cubic Mn2Gd2O7 (space group Fd-3m, cubic), Gd vacancy diffusion, ion charge: 3, path: the easiest by ML-r2SCAN+U on a learned potential's paths → migration energy 3.0 eV
rhombohedral Sr6Li3Pt3Rh4O22 (space group R-3m, rhombohedral), Sr vacancy diffusion, ion charge: 3, path: the easiest by ML-HSE06 on a learned potential's paths → migration energy 1.6 eV